Surrogate-model predictions for possibly hypothetical materials (not first-principles results).

ML-r²SCAN predicts that potassium arsenate monobasic [Fdd2] has a largest longitudinal piezoelectric stress constant of 0.16 C/m2.